Estimates for ideal, clean interfaces

crystal  method  remark  result
Pb(111)/rutile-type SiO₂(100)  estimated r2SCAN+rVV10  this method failed a lab check: a work of adhesion's change between two substrates  work of separation (WoS) 0.4 J/m²
Ir(001)/quartz-type GeO₂(0001)  estimated r2SCAN+rVV10  this method failed a lab check: a work of adhesion's change between two substrates  work of separation (WoS) 0.5 J/m²
Cmcm ZrSi2(010) on Fd-3m C(111)  estimated r2SCAN+rVV10  this method failed a lab check: work of separation  work of interfacial separation 5.3 J/m²
TmMg(110)/hexagonal NbN(101̄0)  estimated r2SCAN+rVV10  -  work of interfacial separation 3.3 J/m²